Calculated results with some random noise added

[approximate r2SCAN] Au (Fm-3m), Ni_Au + V_Au complex, fcc (remark: 2 of the search's elastic bands or relaxations gave no result, which could hide a lower path): migration barrier (in all three dimensions) = 0.75 eV